These calculated values have been blurred a little, so none is exact

1. bixbyite In2O3, nearest-neighbour pair of Ge occupying one In site and one W atom in place of a host In atom: approximate HSE06 energy gain upon Ge_In(+1) + W_In(+3) → Ge_In–W_In(+4) -0.35 eV
2. wurtzite GaN, single Li atom replacing Ga in the first coordination shell of P substituting for N: approximate HSE06 (remark: Li_Ga–P_N can rearrange into a lower defect) pair binding energy for a Fermi level at the conduction band's bottom 0.2 eV
3. zinc-blende CdTe, Ag_Cd-V_Cd pair: approximate HSE06 (remark: Ag_Cd–v_Cd can rearrange into a lower defect) binding energy (positive if they attract) (Ag_Cd(-1) + v_Cd(-1) → Ag_Cd–v_Cd(-2)) -0.18 eV
4. monoclinic HfO2, nearest-neighbor pair of a missing O atom and Sc in place of one Hf atom: approximate HSE06 binding energy (positive if they attract) (Sc_Hf(-1) + v_O(0) → Sc_Hf–v_O(-1)) -0.38 eV
5. germanium, extra, interstitial H atom paired with a H atom at an interstitial site: approximate HSE06 binding energy of the complex formed via H_i(-1) + H_i(+1) → H_i–H_i(0) 2.11 eV
6. monoclinic ZrO2 (P21/c), complex of the Ca-on-Zr substitution and interstitial H at nearest-neighbour separation: approximate HSE06 binding energy (positive if they attract) (Ca_Zr(-2) + H_i(-1) → Ca_Zr–H_i(-3)) -0.26 eV
7. diamond, nearest-neighbor pair of substitutional magnesium on the carbon sublattice and germanium substituting for carbon: approximate HSE06 binding energy (positive if they attract) (between neutral defects) 2.85 eV
8. zinc-blende SiGe, B substituting for Ge directly beside a single Ga atom replacing Si, an ordered alloy: approximate HSE06 binding energy of the complex formed via B_Ge(-1) + Ga_Si(-1) → B_Ge–Ga_Si(-2) -0.41 eV
9. 4H-SiC, B on Si's site next to F on C's site: approximate HSE06 binding energy at E_F = the valence band's top 2.59 eV
10. monoclinic Ga2O3, complex of substitutional fluorine on the oxygen sublattice and a Zr_Ga substitution: approximate HSE06 binding energy (positive if they attract) (between neutral defects) -0.75 eV
11. α-Al2O3, Ge on the Al site paired with a Hf_Al substitution: approximate HSE06 binding energy at E_F = mid-gap -0.45 eV
12. Hf0.5Zr0.5O2 in hafnia's polar orthorhombic form, with Hf and Zr in alternate (001) planes, Mg in place of one Hf atom paired with a H_i interstitial: approximate HSE06 (remark: the host may rearrange around Mg_Hf–H_i(+1); the host may rearrange around Mg_Hf(0)) binding energy (positive if they attract) (Mg_Hf(0) + H_i(+1) → Mg_Hf–H_i(+1)) 0.65 eV
13. wurtzite ZnO, nearest-neighbor pair of lithium at a zinc site and fluorine on the oxygen site: approximate HSE06 (remark: a level of Li_Zn(0) may be missing; Li_Zn probably holds its hole too weakly here) neutral-state association energy 3.29 eV
14. diamond cubic Si, nearest-neighbor pair of Bi replacing a Si atom and an Au atom occupying a Si site: approximate HSE06 charge-conserving binding energy for Au_Si(0) + Bi_Si(+1) → Au_Si–Bi_Si(+1) 0.32 eV
15. zinc-blende GaAs, Ga replacing an As atom next to O on the As site: approximate HSE06 equilibrium binding energy at the valence band's top 0.11 eV
16. alpha-quartz SiO2 (P3221), first-neighbour pair formed by F at an interstitial site and the H_i defect: approximate HSE06 (remark: F_i can rearrange into a lower defect) binding energy with the Fermi level at the conduction band's bottom -0.34 eV
17. zinc-blende ZnS, nearest-neighbour configuration of the Al-on-Zn substitution and a single S vacancy: approximate HSE06 binding energy (positive if they attract) (Al_Zn(+1) + v_S(0) → Al_Zn–v_S(+1)) -0.26 eV
18. wurtzite AlN (P63mc), Ge_Al-V_N pair: approximate HSE06 binding energy of the complex formed via Ge_Al(+1) + v_N(-1) → Ge_Al–v_N(0) 2.34 eV
19. cubic Sc2O3 (Ia-3), F on O's site next to a vacancy of Sc: approximate HSE06 (remark: the host may rearrange around F_O–v_Sc(+2); the host may rearrange around v_Sc(+1)) binding energy (attraction positive) for F_O(+1) + v_Sc(+1) → F_O–v_Sc(+2) 1 eV